| formula | theory | remark | result |
|---|---|---|---|
| InAlAs2–a-P2Zr2O9 interface | ML-r2SCAN with hybrid band edges | a learned potential made the glass; this method failed a lab check | conduction band offset (P2Zr2O9 minus InAlAs2) 2.16 eV |
| GaN–a-Zn0.8Hf0.2O1.2 interface | ML-r2SCAN with hybrid band edges | a learned potential made the glass; this method failed a lab check | conduction band offset (Zn0.8Hf0.2O1.2 minus GaN) -0.03 eV |
| amorphous Hf0.6Al0.4O1.31N0.33 on monolayer MoS2 | ML-r2SCAN with hybrid band edges | a learned potential made the glass; this method failed a lab check | conduction band offset (Hf0.6Al0.4O1.31N0.33 minus MoS2) 2.07 eV |
| WSe2 monolayer–a-Sn0.7La0.3O1.85 interface | ML-r2SCAN with hybrid band edges | a learned potential made the glass; this method failed a lab check | conduction band offset (Sn0.7La0.3O1.85 minus WSe2) -0.64 eV |
| amorphous Ga0.9Ta0.1O1.6 on monolayer WSe2 | ML-r2SCAN with hybrid band edges | a learned potential made the glass; this method failed a lab check | conduction band offset (Ga0.9Ta0.1O1.6 minus WSe2) -0.38 eV |
| Si–a-Al0.6Sc0.4O1.5 interface | ML-r2SCAN with hybrid band edges | a learned potential made the glass; this method failed a lab check | conduction band offset (Al0.6Sc0.4O1.5 minus Si) 1.69 eV |
| GaN–a-Nb0.6Y0.4O2.1 interface | ML-r2SCAN with hybrid band edges | a learned potential made the glass; this method failed a lab check | conduction band offset (Nb0.6Y0.4O2.1 minus GaN) 1.04 eV |
| GaN–a-Ga0.8Ba0.2O1.4 interface | ML-r2SCAN with hybrid band edges | a learned potential made the glass; this method failed a lab check | conduction band offset (Ga0.8Ba0.2O1.4 minus GaN) 0.78 eV |
| GaN–a-Nb0.7Al0.3O2.2 interface | ML-r2SCAN with hybrid band edges | a learned potential made the glass; this method failed a lab check | conduction band offset (Nb0.7Al0.3O2.2 minus GaN) 1.09 eV |
| amorphous Ca0.5P0.5O1.5N0.17 on 4H-SiC | ML-r2SCAN with hybrid band edges | a learned potential made the glass; this method failed a lab check | conduction band offset (Ca0.5P0.5O1.5N0.17 minus 4H-SiC) 2.39 eV |
| GaN–a-B2O3 interface | ML-r2SCAN with hybrid band edges | a learned potential made the glass; this method failed a lab check | conduction band offset (B2O3 minus GaN) 4.70 eV |
| GaSb–a-Ta0.7Lu0.3O2.2 interface | ML-r2SCAN with hybrid band edges | a learned potential made the glass; this method failed a lab check | conduction band offset (Ta0.7Lu0.3O2.2 minus GaSb) 1.64 eV |
| MoS2 monolayer–a-TaO1.52N0.65 interface | ML-r2SCAN with hybrid band edges | a learned potential made the glass; this method failed a lab check | conduction band offset (Ta1O1.52N0.65 minus MoS2) 0.68 eV |
| amorphous Al0.8Ca0.2O1.4 on monolayer WS2 | ML-r2SCAN with hybrid band edges | a learned potential made the glass; this method failed a lab check | conduction band offset (Al0.8Ca0.2O1.4 minus WS2) 2.40 eV |
| amorphous Ti0.9P0.1O2.05 on GaN | ML-r2SCAN with hybrid band edges | a learned potential made the glass; this method failed a lab check | conduction band offset (Ti0.9P0.1O2.05 minus GaN) 0.81 eV |
| GaN–a-Zn0.6Sm0.4O1.2 interface | ML-r2SCAN with hybrid band edges | a learned potential made the glass; this method failed a lab check; 4f levels left out | conduction band offset (Zn0.6Sm0.4O1.2 minus GaN) 0.18 eV |